| Compound | Space group | Case | Theory | Median mean free path of heat-carrying phonons [nm] |
|---|---|---|---|---|
| AuAl₃O₆ | #2 | at 300 K | ML-DFT-r2SCAN | 77 |
| CdSeS4 | Pbcn | at 300 K | ML-DFT-r2SCAN | 19 |
| AgInO(AsO4) | P21/c | at 300 K | ML-DFT-r2SCAN | 32 |
| Cs₂TcI₅Cl | #107 | at 300 K | ML-r2SCAN+rVV10 | 9 |
| Ag₂CdSnS₄ | #111 | at 300 K | ML-DFT-r2SCAN | 5 |
| NaInO(SO4) | P21/c | at 300 K | ML-DFT-r2SCAN | 7 |
| ScW₂O₇F | #13 | at 300 K | ML-DFT-r2SCAN | 28 |
| Ag₂HgSiSe₄ | #31 | at 300 K | ML-DFT-r2SCAN | 7 |
| Sm3Gd5O12 | I212121 | at 300 K | ML-DFT-r2SCAN | 144 |
| cesium metaborate (CsBO₂) | #167 | at 300 K | ML-DFT-r2SCAN | 6 |
| ScAgSe₂ | #113 | at 300 K | ML-DFT-r2SCAN | 21 |
| Hf₂Pt₂InSb | #122 | at 300 K | ML-DFT-r2SCAN | 78 |